{"compound": "CeThO4", "space_group": "P-3m1, trigonal", "system": "(0001) slab", "method": "ML-r2SCAN+rVV10", "specific surface energy [J/m2]": 1.09}